Rough figures, taken from calculations and perturbed at random

According to approximate HSE, a tungsten substitutional on hafnium adjacent to a lanthanum substitutional on hafnium in monoclinic HfO2 (remark: some electrons of La_Hf–W_Hf(-4) may be the host's own; some electrons of W_Hf(-3) may be the host's own) has an E_bind for La_Hf′ + W_Hf′′′ ⇌ (La_Hf-W_Hf)′′′′ (positive means attraction) of -0.33 eV. At the approximate HSE level, an oxygen vacancy adjacent to a titanium substitutional on zirconium in baddeleyite (ZrO2) shows an E_bind for Ti_Zr× + V_O• ⇌ (Ti_Zr-V_O)• (positive means attraction) of 1.06 eV.